# Properties predicted by machine learning for known or invented materials (not simulated directly)

We ran ML-DFT-r2SCAN on Ba3Ga16CuO28 (P2_12_12_1) and found that its vibrational free energy at 100 K is 65 meV per atom.

When C6H6O4 (P21/m) is calculated with ML-DFT-r2SCAN, the vibrational free energy at 100 K is 202 meV per atom.

When ZnMgSe2 (Pmn21) is calculated with ML-DFT-r2SCAN, the vibrational free energy at 100 K is 27 meV per atom.

When CaLa2PrAl2Cu3 (Imma) is calculated with ML-DFT-r2SCAN, the vibrational free energy at 100 K is 18 meV per atom.

When strontium hexafluoroarsenate (Pm-3m) is calculated with ML-DFT-r2SCAN, the vibrational free energy at 100 K is 56 meV per atom.

When TiAs2S6 (Fdd2) is calculated with ML-DFT-r2SCAN, the vibrational free energy at 100 K is 37 meV per atom.

When MgNiB8O14 (Cmc21) is calculated with ML-r²SCAN+U, the vibrational free energy at 100 K is 125 meV per atom.

We ran ML-r²SCAN+U on F3Sr2WO6 (C2/m) and found that its vibrational free energy at 100 K is 58 meV per atom.

We ran ML-DFT-r2SCAN on ordered AgIn0.5Al0.5Se2 (I-42m) and found that its vibrational free energy at 100 K is 18 meV per atom.

When arsenic anhydride (C2/c) is calculated with ML-DFT-r2SCAN, the vibrational free energy at 100 K is 83 meV per atom.

We ran ML-DFT-r2SCAN on Hf15SiO32 (P1) and found that its vibrational free energy at 100 K is 69 meV per atom.

We ran ML-DFT-r2SCAN on CuNiSb2P7PbW2 (P-1) and found that its vibrational free energy at 100 K is 38 meV per atom.

When MgSnP2 (Pna2_1) is calculated with ML-DFT-r2SCAN, the vibrational free energy at 100 K is 40 meV per atom.

When RaCu(OsO3)2 (C2/c) is calculated with ML-DFT-r2SCAN, the vibrational free energy at 100 K is 59 meV per atom.

When YGa4AgTe4S4 (P3) is calculated with ML-DFT-r2SCAN, the vibrational free energy at 100 K is 23 meV per atom.

When LiAlS2 (P-4m2) is calculated with ML-DFT-r2SCAN, the vibrational free energy at 100 K is 53 meV per atom.